Estimates for ideal, clean interfaces

With ML-estimated r2SCAN+rVV10, we obtain for P4/nmm BaHBr(001) on P63mc BeO(10-10) a work of separation W_sep of 0.6 J/m2.
With ML-estimated r2SCAN+rVV10, we obtain for a film of Pm-3m BaNbO3 (110) on Pm-3m SmRh (110) a work of separation W_sep of 1.88 J/m2.
Calculations on a film of Fm-3m Pd (111) on P63/mmc Zn (0001) with ML-estimated r2SCAN+rVV10 yield a work of separation W_sep of 3.24 J/m2.
With ML-estimated r2SCAN+rVV10, we obtain for P-3m1 SiTe2(0001) on P21/m PbTi3O7(001) (remark: this method failed a lab check: work of separation) a work of separation W_sep of 0.43 J/m2.
Calculations on a film of P6/mmm VB2 (10-12) on Pm-3m FeNi3 (110) with ML-estimated r2SCAN+rVV10 yield a work of separation W_sep of 4.28 J/m2.
Calculations on a film of I-42m V3S (110) on P-3m1 TiSe2 (0001) with ML-estimated r2SCAN+rVV10 yield a work of separation W_sep of 1.63 J/m2.
With ML-estimated r2SCAN+rVV10, we obtain for a film of P-3m1 PdTe2 (0001) on I4/m Ga2Te5 (100) (remark: this method failed a lab check: work of separation) a work of separation W_sep of 0.3 J/m2.
With ML-estimated r2SCAN+rVV10, we obtain for a film of I-42d AgGaTe2 (110) on P42/mnm SnO2 (101) a work of separation W_sep of 0.73 J/m2.
With ML-estimated r2SCAN+rVV10, we obtain for the Cu (001)/Fe2P-structured Pd2Si (10−11) interface (remark: this method has passed no lab check, and failed one on pairs that react) a work of separation W_sep of 2.73 J/m2.
With ML-estimated r2SCAN+rVV10, we obtain for a film of Fd-3m PrMg2 (111) on Fm-3m KCl (100) (remark: this method failed a lab check: work of separation) a work of separation W_sep of 0.32 J/m2.
With ML-estimated r2SCAN+rVV10, we obtain for the Pb (111)/scheelite-structured PbWO4 (001) interface (remark: this method failed a lab check: a work of adhesion's change between two substrates) a work of separation W_sep of 0.47 J/m2.
Calculations on a film of P213 PdGa (100) on Pm-3m SrMg (100) with ML-estimated r2SCAN+rVV10 yield a work of separation W_sep of 2.13 J/m2.